Values estimated by a neural network for real and hypothetical materials:

| Formula | Space group | Case | Functional | Remark | Result |
|---|---|---|---|---|---|
| amorphous silicon boron oxynitride (B/(Si+B) = 0.35, N/(N+O) = 0.9) | - | - | ML-r2SCAN with HSE06's shift | a learned potential made the glass; this method failed a lab check | predicted Tauc band gap 4.38 eV |
| IrLa2Mn2Ni7Si4 | P-6m2 | - | ML-r2SCAN | - | bulk modulus B 146 GPa |
| Pd(001) on PbO(001) | - | - | ML-r2SCAN+rVV10 with HSE06 band edges | - | Schottky barrier Φn 0.94 eV |
| ordered RbYSe1.5S0.5 | P3m1 | - | ML-r2SCAN+rVV10 | - | electron band mass 0.56 m0 |
| NbSb2(001)/GeSe(001) Schottky contact | - | - | ML-r2SCAN+rVV10 with HSE06 band edges | this method failed a lab check | Schottky barrier Φn 0.83 eV |
| amorphous Al65Ba35 oxide | - | - | ML-r2SCAN | a learned potential made the glass | static k value 10.8 |
| Pd2As/BeTe(001) interface | - | - | ML-r2SCAN | - | energy per unit interface area 0.68 J/m² |
| Tl2Sn2SeS4 | C2/c | (021) surface | ML-r2SCAN+rVV10 | - | specific surface energy 0.32 J/m² |